Machine-learning estimates, not calculations

With ML-estimated r2SCAN+rVV10, we obtain for rhombohedral RbLaSe2(0001) covered by cubic ScB12(111) (remark: this method failed a lab check: work of separation) a work of separation W_sep of 0.5 J m⁻². With ML-estimated r2SCAN+rVV10, we obtain for cubic SiGe(110) covered by α-Ti3SiC2(0001) (remark: this method failed a lab check: work of separation) a work of separation W_sep of 3.9 J m⁻². Calculations on Pm-3m ThTe(100) on I4/mmm Y2BiO2(001) with ML-estimated r2SCAN+rVV10 yield a work of separation W_sep of 3.5 J m⁻². With ML-estimated r2SCAN+rVV10, we obtain for trigonal Sm2O2Se(01-11) covered by rhombohedral SmSI(0001) a work of separation W_sep of 0.2 J m⁻². Calculations on tetragonal Sn(101) covered by cubic YB12(110) with ML-estimated r2SCAN+rVV10 yield a work of separation W_sep of 1.8 J m⁻². With ML-estimated r2SCAN+rVV10, we obtain for the Sr(111)/TaN-terminated TaN(10−11) (tungsten carbide type) interface (remark: this method has passed no lab check, and failed one on pairs that react) a work of separation W_sep of 2.2 J m⁻². Calculations on cubic CaS(100) covered by cubic Ba2MgWO6(100) with ML-estimated r2SCAN+rVV10 yield a work of separation W_sep of 1.5 J m⁻². With ML-estimated r2SCAN+rVV10, we obtain for CsCl-type HoRh(100) covered by tetragonal Ta3B2(111) a work of separation W_sep of 4.9 J m⁻². With ML-estimated r2SCAN+rVV10, we obtain for body-centered cubic Nb(110) covered by B2 TbZn(111) a work of separation W_sep of 3 J m⁻². With ML-estimated r2SCAN+rVV10, we obtain for monoclinic CaGa4O7(100) covered by rhombohedral Ni3Se2(10-11) (remark: this method failed a lab check: work of separation) a work of separation W_sep of 0.9 J m⁻². With ML-estimated r2SCAN+rVV10, we obtain for I-4 Cu2ZnSnS4(001) on P63mc GaN(11-20) a work of separation W_sep of 1.5 J m⁻². With ML-estimated r2SCAN+rVV10, we obtain for face-centered cubic Au(111) covered by cubic YH2(111) a work of separation W_sep of 2.3 J m⁻². Calculations on Cmce LaOS(110) on P-3m1 ThCu2P2(0001) with ML-estimated r2SCAN+rVV10 yield a work of separation W_sep of 0.8 J m⁻². Calculations on tetragonal NbTe4(100) covered by hexagonal WC(11-20) with ML-estimated r2SCAN+rVV10 yield a work of separation W_sep of 1.5 J m⁻². Calculations on P63/mmc Hf(0001) on Pn-3m SiC2N4(111) with ML-estimated r2SCAN+rVV10 (remark: this method failed a lab check: work of separation) yield a work of separation W_sep of 2.6 J m⁻². Calculations on tetragonal NbPd3(112) covered by cubic LaMg2(111) with ML-estimated r2SCAN+rVV10 yield a work of separation W_sep of 2.9 J m⁻². Calculations on wurtzite CuI(11-20) covered by fcc Cu(110) with ML-estimated r2SCAN+rVV10 (remark: this method failed a lab check: work of separation) yield a work of separation W_sep of 1.2 J m⁻². Calculations on spinel ZnCr2O4(100) covered by matlockite-type NdOCl(001) with ML-estimated r2SCAN+rVV10 yield a work of separation W_sep of 1.6 J m⁻². With ML-estimated r2SCAN+rVV10, we obtain for orthorhombic Nb2B3(010) covered by L12 TmIn3(100) a work of separation W_sep of 3.6 J m⁻². With ML-estimated r2SCAN+rVV10, we obtain for tetragonal Ir3Si(110) covered by orthorhombic CoGe2(111) a work of separation W_sep of 4.3 J m⁻². Calculations on cubic antiperovskite Na3OCl(110) covered by hexagonal CrSi2(10-10) with ML-estimated r2SCAN+rVV10 yield a work of separation W_sep of 2.2 J m⁻². With ML-estimated r2SCAN+rVV10, we obtain for rhombohedral BaSnF6(11-20) covered by cubic InP(110) a work of separation W_sep of 0.3 J m⁻². With ML-estimated r2SCAN+rVV10, we obtain for orthorhombic ZrSi(010) covered by hexagonal YB2(10-11) a work of separation W_sep of 2.4 J m⁻². With ML-estimated r2SCAN+rVV10, we obtain for cubic LaPt2(100) covered by cubic HfRu(110) a work of separation W_sep of 3.6 J m⁻². With ML-estimated r2SCAN+rVV10, we obtain for hexagonal BN(0001) covered by cubic PbS(111) a work of separation W_sep of 0.2 J m⁻². Calculations on cubic Pd13Te3(111) covered by α-Ga(001) with ML-estimated r2SCAN+rVV10 yield a work of separation W_sep of 3.2 J m⁻². Calculations on cubic PbF2(110) covered by monoclinic ScTaO4(110) with ML-estimated r2SCAN+rVV10 yield a work of separation W_sep of 0.8 J m⁻². With ML-estimated r2SCAN+rVV10, we obtain for cubic TiIr3(111) covered by cubic CoSi2(111) a work of separation W_sep of 4.4 J m⁻². Calculations on cubic V3Sb(110) covered by tetragonal Sn(110) with ML-estimated r2SCAN+rVV10 yield a work of separation W_sep of 3.7 J m⁻². Calculations on cubic Si(100) covered by AlB2-type ThNi2(10-10) with ML-estimated r2SCAN+rVV10 (remark: this method failed a lab check: work of separation) yield a work of separation W_sep of 4.5 J m⁻². With ML-estimated r2SCAN+rVV10, we obtain for L12 TmIn3(110) covered by tetragonal Ti5Si4(101) a work of separation W_sep of 2.4 J m⁻². Calculations on Pm-3m Ti3AlN(110) on R-3c InF3(01-12) with ML-estimated r2SCAN+rVV10 (remark: this method failed a lab check: work of separation) yield a work of separation W_sep of 3.3 J m⁻².